# Values estimated by a neural network for materials that may not exist (not simulated directly)

We ran ML-r2SCAN+U on Tl3NbV2(PO4)6 (No. 146) and found that its compression modulus is 47.8 GPa.